# Surrogate-model predictions

| crystal | space group | functional | bulk modulus [GPa] |
|---|---|---|---|
| CaIn₂O(PO₄)₂ | Pnma | ML-r2SCAN+U | 101 |
| CrNi₂ | Immm | ML-r2SCAN | 181 |
| SrIrO₃ | C2/c | ML-PBEsol | 155 |
| GdMo(PO₄)₃ | R3c | ML-r2SCAN | 70 |
| La₅ScMn₆Sn₇Ru₂ | Cm | ML-r2SCAN | 70 |
| Ga₂NiSn₁₀Sb₆ | Pbam | ML-r2SCAN | 45.6 |
| Hf₂Ta₃Ge₄ | P2₁/c | ML-PBEsol | 185 |
| Y4HfCu15Si6Ir6 | P31m | ML-r2SCAN | 162 |
| Sr₃GdCuB₄Se₁₅ | Cmm2 | ML-r2SCAN+rVV10 | 38.5 |
| LiTa₂NbO₈ | Cmmm | ML-r2SCAN | 158 |
| RaBiO3 | C2/m | ML-r2SCAN+rVV10 | 111 |
| CsOsF8 | P4/nmm | ML-r2SCAN | 14.7 |